formula & space group & functional & Fermi velocity v$_F$ (rms) [×10⁵ m/s] \\
\hline
Ag$_2$CuNiTe$_3$Zn$_2$ & Amm2 & ML-DFT (r2SCAN) & 4.02 \\
Sc5SbGa4 & P4/mmm & ML-DFT (r2SCAN) & 4.04 \\
GePt$_2$V & P4/mmm & ML-DFT (r2SCAN) & 3.75 \\
La3Pd3Sb & Cmcm & ML-DFT (r2SCAN) & 2.96 \\
FeHfTi$_2$ & P3m1 & ML-DFT (r2SCAN) & 2.26 \\
As$_9$Nb$_5$Ni$_{10}$Sb$_6$ & Pnma & ML-r2SCAN+rVV10 & 2.72 \\
Ag$_{21}$Ba$_{14}$Mg$_{37}$Sc & P$\bar{4}$ & ML-DFT (r2SCAN) & 3.36 \\
Co$_2$OZr$_6$ & P2$_1$/c & ML-DFT (r2SCAN) & 1.57 \\
CSrV$_2$ & P6$_3$/mmc & ML-DFT (r2SCAN) & 3.17 \\
GeLa$_2$Te$_5$ & Pbam & ML-r2SCAN+rVV10 & 3.98 \\
Zr2Ta2MoW3 & Imma & ML-DFT (r2SCAN) & 4.85 \\
Al$_4$Co$_8$HfSc$_7$ & I4$_1$md & ML-DFT (r2SCAN) & 2.65 \\
AlCo$_4$MgSc$_2$ & P4/mmm & ML-DFT (r2SCAN) & 3.51 \\
Ni2MnSi & I4/mmm & ML-DFT (r2SCAN) & 5.40 \\
C$_6$Ca$_4$Ge$_3$Pt$_7$ & P2$_1$/m & ML-DFT (r2SCAN) & 4.17 \\
Au$_2$BiY & Aem2 & ML-DFT (r2SCAN) & 7.11 \\